Surrogate-model predictions for possibly hypothetical materials.

| Formula | Symmetry | Functional | Electronic permittivity |
|---|---|---|---|
| CaAgPO₄ | Cmcm | ML-HSE | 3.1 |
| Ca₂Al₂Zn₂C₂O₉F₄ | C2/c | ML-r²SCAN | 2.7 |